# Surrogate-model predictions for materials that may not exist

When triclinic Cu<sub>3</sub>Pt<sub>3</sub>Sc (space group P1) is calculated with ML-r2SCAN, the plasmonic quality −ε1/ε2 at 633 nm is 0.12.
We ran ML-r2SCAN on hexagonal Hf<sub>3</sub>Rh<sub>3</sub>PtAu<sub>2</sub> (space group P-62m) and found that its plasmonic quality −ε1/ε2 at 633 nm is 0.00.
We ran ML-r2SCAN on orthorhombic Sc<sub>2</sub>BIr<sub>2</sub>Zn (space group Ibam) and found that its plasmonic quality −ε1/ε2 at 633 nm is 0.03.
When orthorhombic Co<sub>2</sub>Cu<sub>3</sub>Si<sub>3</sub>NiPd<sub>18</sub> (space group Immm) is calculated with ML-r2SCAN, the plasmonic quality −ε1/ε2 at 633 nm is 0.43.
When La5Pd2Ga5 (space group C2/m) is calculated with ML-r2SCAN, the plasmonic quality −ε1/ε2 at 633 nm is 0.23.
When orthorhombic La<sub>2</sub>Mg<sub>3</sub>AlPt<sub>4</sub>Au<sub>2</sub> (space group Pmm2) is calculated with ML-r2SCAN, the plasmonic quality −ε1/ε2 at 633 nm is 0.56.
When monoclinic BaY<sub>2</sub>Al<sub>2</sub>NiAg<sub>4</sub> (space group C2/c) is calculated with ML-r2SCAN, the plasmonic quality −ε1/ε2 at 633 nm is 0.36.
When tetragonal Ti<sub>2</sub>Mn<sub>4</sub>Be<sub>11</sub>Pd<sub>3</sub> (space group I4mm) is calculated with ML-r2SCAN, the plasmonic quality −ε1/ε2 at 633 nm is 0.09.
When Ag2Zn2Sn (space group P4/mbm) is calculated with ML-r2SCAN, the plasmonic quality −ε1/ε2 at 633 nm is 1.45.
We ran ML-r2SCAN on orthorhombic TiCrAs (space group Pnma) and found that its plasmonic quality −ε1/ε2 at 633 nm is 0.01.
We ran ML-r2SCAN on Ga4B (space group C2/c) and found that its plasmonic quality −ε1/ε2 at 633 nm is 0.32.
We ran ML-r2SCAN on Th2Au4In5 (space group Immm) and found that its plasmonic quality −ε1/ε2 at 633 nm is 0.37.